crystal  symmetry  functional  result
PtF$_4$(100) with a CoSi$_2$(111) overlayer  -  ML-r²SCAN+rVV10  dipole potential step across the interface -3.88 eV
Zn$_2$Pd$_3$Ti  C2/c  ML-DFT-r2SCAN  reflectivity (550 nm) 55.6 %
La$_{11}$Sc$_5$O$_{24}$  P1  ML-DFT-r2SCAN  sub-gap reflectivity R 0.122
RhPtSn$_3$Co$_3$Mn$_8$  P6$_3$mc  ML-DFT-r2SCAN  saturation magnetic polarisation J$_s$ 0.898 T
CdCa$_2$P$_2$  Cmc2$_1$  ML-DFT-r2SCAN  r²SCAN bandgap excluding SOC 1.60 eV
ZrMgK$_2$O$_4$  I$\bar{4}$  ML-DFT-r2SCAN  cohesive energy of the solid 5.25 eV/atom
In$_5$Co$_2$Ti$_4$  I4/mmm  ML-DFT-r2SCAN  theoretical density 7.41 g/cm^3
CdZnTe$_2$(100) [zincblende (110)] with a hexagonal MoTe$_2$(0001) overlayer  -  ML-r²SCAN+rVV10  minimum distance across the interface d$_{min}$ 3.74 Å
AlAs$_{0.875}$Sb$_{0.125}$/Si interface, coherently strained to (001)-oriented InP  -  ML-HSE06 + SOC  estimated energy gap of AlAs$_{0.875}$Sb$_{0.125}$ 1.50 eV
MnPO$_2$  P$\bar{1}$  ML-r²SCAN+U  theoretical density 3.94 g/cm^3
Pd$_3$TlO$_4$  Fm$\bar{3}$m  ML-DFT-r2SCAN  infrared intensity sum 2396 km/mol
RhCsP  P4/nmm  ML-DFT-r2SCAN  reflectivity at the dip wavelength 24.2 %
Sn$_3$AlSi$_2$  Immm  ML-DFT-r2SCAN  fraction of daylight transmitted by a 10-nm-thick film 18.9 %
CdPbSeS  R3m  ML-r²SCAN+rVV10 and r²SCAN  h⁺ polaron eff. mass 0.54 m_0
Eu$_3$Y$_9$GeAs$_3$P$_8$Ru$_{12}$  P$\bar{6}$2m  ML-DFT-r2SCAN  minimum unscreened plasma frequency 0.96 eV
MoHfSb$_2$  Amm2  ML-DFT-r2SCAN  interband ε$_2$ at 1.25 eV 22.1